{"compound": "orthorhombic CsTl2CaCl5", "space_group": "Immm, no. 71", "method": "ML-r2SCAN+rVV10", "effective mass of a hole (m*_h) [m₀]": 1.38}
{"compound": "C11H8ClN3O", "space_group": "P-1", "method": "ML-r2SCAN+rVV10", "effective mass of a hole (m*_h) [m₀]": 7.5}
{"compound": "Zn9Al4Sb4Se9", "space_group": "I-4", "method": "ML-r2SCAN meta-GGA", "effective mass of a hole (m*_h) [m₀]": 0.63}
{"compound": "orthorhombic LiSrScTe3", "space_group": "Cmcm, no. 63", "method": "ML-r2SCAN+rVV10", "effective mass of a hole (m*_h) [m₀]": 0.45}
{"compound": "monoclinic AgCdBr3", "space_group": "C2/m, no. 12", "method": "ML-r2SCAN+rVV10", "effective mass of a hole (m*_h) [m₀]": 1.77}
{"compound": "triclinic C15H10F3N5O2", "space_group": "P-1, no. 2", "method": "ML-r2SCAN+rVV10", "effective mass of a hole (m*_h) [m₀]": 9.4}
{"compound": "Ge12H18BaN8O10", "space_group": "C2", "method": "ML-r2SCAN+rVV10", "effective mass of a hole (m*_h) [m₀]": 4.6}
{"compound": "monoclinic Mg4Zr3Ge5Te3Se17", "space_group": "P21, no. 4", "method": "ML-r2SCAN+rVV10", "effective mass of a hole (m*_h) [m₀]": 1.17}
{"compound": "orthorhombic ZrSnSe2O2", "space_group": "Pmn21, no. 31", "method": "ML-r2SCAN+rVV10", "effective mass of a hole (m*_h) [m₀]": 0.69}
{"compound": "rhombohedral Ca3Sc4O9", "space_group": "R3, no. 146", "method": "ML-r2SCAN meta-GGA", "effective mass of a hole (m*_h) [m₀]": 4.0}
{"compound": "triclinic C18H10Cl2O2S2", "space_group": "P-1, no. 2", "method": "ML-r2SCAN+rVV10", "effective mass of a hole (m*_h) [m₀]": 5.9}
{"compound": "rhombohedral SnGeSeS", "space_group": "R3m, no. 160", "method": "ML-r2SCAN meta-GGA", "effective mass of a hole (m*_h) [m₀]": 0.39}